Approximate values: calculated results with some random noise added.

Note on the Cc Cu₂SiSe₃ (010)/P-4m2 InGaSb₂ (100) [zincblende (110)] interface: valence offset (film less substrate) with approximate r2SCAN+rVV10 with HSE06 band edges is about -0.97 eV.
We report the approximate r²SCAN migration barrier (within the (0 0 1) plane) for migration of the W interstitial in tetragonal tin(IV) oxide (SnO₂) (P4₂/mnm, rutile, q = +6) (remark: r2SCAN's barrier changed by -0.32 eV from the smaller supercell to the larger, so it may not be converged in the cell's size; In r2SCAN another form that isn't compact lies up to 0.2 eV below the one that the barrier counts from; The lowest form's or the saddle's largest moves, in the smaller cell and then in HSE06, add up to over 0.8 Å, so HSE06's value is less sure) as about 1.48 eV.
For the binding energy (positive if they attract) (C_N(+1) + C_Si(+1) → C_N–C_Si(+2)) for a nearest-neighbor C_Si–C_N pair in beta-trisilicon tetranitride, the approximate HSE value is about 0.93 eV.
When a nearest-neighbor Ge_Ga–F_N pair in wurtzite gallium mononitride is treated with approximate HSE, the binding energy (positive if they attract) (between neutral defects) is 1.50 eV.
Entry for the interface of InAs with Al₀.₀₆₂₅Ga₀.₉₃₇₅Sb (substrate: InAs(001)): approximate HSE06 + SOC hole barrier from the first layer into the second = -0.52 eV.
The predicted segregation energy (from the interior of GaN) for the AlN/GaN(0001) heterojunction with an interfacial S_N defect (2.85×10¹⁴ per cm²), using approximate HSE, is 0.1 eV.
As for Ga on Al's site next to Ga on Al's site in theta-Al2O3 (C2/m) (remark: some electrons of Ga_Al–Ga_Al(-2) may be the host's own; the host may rearrange around Ga_Al–Ga_Al(-2)), the binding energy (positive if they attract) (Ga_Al(0) + Ga_Al(0) + 2 e⁻ → Ga_Al–Ga_Al(-2)) with approximate HSE comes out at about 0.09 eV.
For Ag on β-Ga2O3(010) (remark: this method failed its lab check), approximate r2SCAN with HSE06 band edges gives the electron barrier as 1.45 eV.
What does approximate r2SCAN with HSE06 band edges give for the hole barrier of a VCoSi/3C-SiC (110) Schottky junction (remark: this method failed its lab check)? 1.6 eV.
The shift of the electron barrier that approximate HSE06 + SOC assigns to the phosphorus impurity occupying silicon site 1 in plane 2, surrounded by 4 Si, at an amorphous Ni₀.₅₀Si₀.₅₀ contact on silicon (sample 3) is about -0.80 eV.
As for a nearest-neighbor C_N–B_Si pair in sinoite (disilicon dinitride oxide) (remark: B_Si–C_N can rearrange into a lower defect), the transition level above valence band (0/-1) with approximate HSE comes out at 1.54 eV.
Estimated electron barrier from the first layer into the second for Zn0.1875Cd0.8125Se0.5625Te0.4375/Hg0.625Mg0.375Se on GaSb(001) (approximate HSE06 + SOC): about -0.77 eV.
Next is a bilayer with MgAl₂S₄ on top of Mo₀.₅W₀.₅S₂, where approximate r2SCAN+rVV10 with HSE06 band edges puts the electron barrier from the lower sheet into the upper at about 0.29 eV.
Based on approximate r²SCAN, the segregation energy at the deepest site for the Ru(Sr) alloy at 400 K is estimated at -2.20 eV.
